Estimated by a model fitted to DFT

ML-predicted DFT-HSE06 predicts that the (V_Hf + Y_Hf) complex in ferroelectric orthorhombic hafnium dioxide has a binding energy Eb (energy released on pairing) for Y_Hf[-] + V_Hf[2-] ⇌ (Y_Hf–V_Hf)[3-] of -0.05 eV.